formula  method  remark  Schottky barrier to the conduction band [eV]
BaNbO3(111) (Pm-3m)/zinc sulfide (110) (F-43m) stack  ML-r²SCAN+rVV10 with HSE06 band edges  this method failed a lab check  0.9
P42/mnm RuO2(101) on P42/mmc PtS(101)  ML-r²SCAN+rVV10 with HSE06 band edges  this method failed a lab check  0.9
tantalum carbide (100) (Fm-3m)/magnesium indium sulfide (100) (Fd-3m) stack  ML-r²SCAN+rVV10 with HSE06 band edges  this method failed a lab check  0.4
Pt2B(0001) (P63/mmc)/calcium oxide (100) (Fm-3m) stack, lattice match 2  ML-r²SCAN+rVV10 with HSE06 band edges  this method failed a lab check  2.8
silver(111) (Fm-3m)/yttrium fluoride (101) (Pnma) stack  ML-r²SCAN+rVV10 with HSE06 band edges  this method failed a lab check  3.6
AuSn(10-10) (P63/mmc)/copper tungsten sulfide (001) (I-42m) stack  ML-r²SCAN+rVV10 with HSE06 band edges  this method failed a lab check  0.5
P-3m1 TiSe2(0001) on R3m InSe(0001)  ML-r²SCAN+rVV10 with HSE06 band edges  this method failed a lab check  0.8
I4/mcm Mo5Si3(100) on Pbca PdSe2(001)  ML-r²SCAN+rVV10 with HSE06 band edges  this method failed a lab check  0.4
niobium nitride (100) (Fm-3m)/germanium(111) (Fd-3m) stack  ML-r²SCAN+rVV10 with HSE06 band edges  this method failed a lab check  0.9
Im-3m Li(111) on P63/mmc MnTe(10-12)  ML-r²SCAN+rVV10 with HSE06 band edges  this method failed a lab check  0.3
Pbcn Mo2C(010) on Pnma K2SO4(001)  ML-r²SCAN+rVV10 with HSE06 band edges  this method failed a lab check  2.3
Hf3Al3C5(0001) (P63/mmc)/RbO(011) (Immm) stack  ML-r²SCAN+rVV10 with HSE06 band edges  this method failed a lab check  2.4
niobium(110) (Im-3m)/magnesium silicide (111) (Fm-3m) stack  ML-r²SCAN+rVV10 with HSE06 band edges  this method failed a lab check  -0.1
titanium hydride (101) (I4/mmm)/zirconium disulfide (0001) (P-3m1) stack  ML-r²SCAN+rVV10 with HSE06 band edges  this method failed a lab check  0.2
tungsten carbide (10-10) (P-6m2)/gallium nitride (110) (F-43m) stack  ML-r²SCAN+rVV10 with HSE06 band edges  this method failed a lab check  0.6
niobium phosphide (001) (I41md)/aluminum nitride (11-20) (P63mc) stack  ML-r²SCAN+rVV10 with HSE06 band edges  this method failed a lab check  2.6
indium(101) (I4/mmm)/tin diselenide (0001) (P-3m1) stack  ML-r²SCAN+rVV10 with HSE06 band edges  this method failed a lab check  0.2
niobium diarsenide (10-1) (C2/m)/SrBiO3(10-1) (P21/c) stack  ML-r²SCAN+rVV10 with HSE06 band edges  this method failed a lab check  0.1
Fdd2 Y3Ge5(010) on Fm-3m BaO(100)  ML-r²SCAN+rVV10 with HSE06 band edges  this method failed a lab check  0.2
cobalt monogermanide (001) (C2/m)/tricalcium tungstate (001) (P21/c) stack  ML-r²SCAN+rVV10 with HSE06 band edges  this method failed a lab check  1.1
AuSn4(010) (Ccce)/carbon(111) (Fd-3m) stack  ML-r²SCAN+rVV10 with HSE06 band edges  this method failed a lab check  4.2
Zr5Te6(11-20) (P-3m1)/zinc antimonate (101) (P42/mnm) stack  ML-r²SCAN+rVV10 with HSE06 band edges  this method failed a lab check  -0.4
zirconium monosilicide (001) (Cmcm)/MgAl2C2(0001) (P-3m1) stack  ML-r²SCAN+rVV10 with HSE06 band edges  this method failed a lab check  1.5
titanium monoxide (001) (C2/m)/Gd3BiO3(001) (C2/m) stack  ML-r²SCAN+rVV10 with HSE06 band edges  this method failed a lab check; 4f levels left out  0.8